1. Hf2ZrS6 [I41/amd]: ML-r²SCAN0 static dielectric constant 23
2. cubic Li$_{6}$NiF$_{8}$ [Fm$\bar{3}$m]: ML-r²SCAN+U+rVV10 electron effective mass 13 electron masses